Properties predicted by machine learning for real and hypothetical materials (not simulated directly)

* BaTaSe₃ (barium tantalum selenide) (P6₃/mmc), neutral Ta vacancy, Ta-rich: ML-r2SCAN+rVV10 formation enthalpy 1.36 eV
* Ag₃TaS₄ (silver tantalum sulfide) (P-43m), neutral Ag vacancy, Ag-rich: ML-r2SCAN formation enthalpy 1.01 eV
* LaMg₄Si₃Ir₁₀Pt₂ (P-4m2), neutral Pt vacancy, Pt-rich: ML-r2SCAN formation enthalpy 1.48 eV
* Y4PS (P2/m), neutral S vacancy, S-rich: ML-r2SCAN formation enthalpy 4.95 eV
* PrHfNbO₆ (praseodymium hafnium niobium oxide) (Pna2₁), neutral O vacancy, O-rich: ML-HSE06 formation enthalpy 6.33 eV
* Sr₃BN₃ (P4/mmm), neutral N vacancy, N-rich: ML-r2SCAN formation enthalpy 2.51 eV
* In₃AsSe₃ (Pmm2), neutral Se vacancy, Se-rich: ML-r2SCAN formation enthalpy 1.40 eV
* BeSiSb2 (I-42d), neutral Sb vacancy, Sb-rich: ML-r2SCAN+rVV10 formation enthalpy 2.99 eV
* TmV₁₅Pt₄ intermetallic (P4/mmm), neutral Pt vacancy, Pt-rich: ML-r2SCAN formation enthalpy 4.57 eV
* KTlZnCl4 (P21/m), neutral Cl vacancy, Cl-rich: ML-r2SCAN+rVV10 formation enthalpy 3.68 eV
* NdGeSe3 (R-3), neutral Se vacancy, Se-rich: ML-HSE06+D3 formation enthalpy 2.21 eV
* La₃Pt₂Zn₂Ge₄ (lanthanum platinum zinc germanide) (Immm), neutral La vacancy, La-rich: ML-r2SCAN formation enthalpy 4.51 eV
* MnZn₂Ge (manganese zinc germanide) (Cmcm), neutral Mn vacancy, Mn-rich: ML-r2SCAN formation enthalpy 0.74 eV
* Ta₄Ga₂P (tantalum gallium phosphide) (Pbam), neutral P vacancy, P-rich: ML-r2SCAN formation enthalpy 3.79 eV
* olivine-type lithium lutetium silicate, neutral O vacancy, O-rich: ML-r2SCAN formation enthalpy 6.13 eV
* Cu2MgSnS4 (I-42m), neutral Cu vacancy, Cu-rich: ML-r2SCAN formation enthalpy 0.72 eV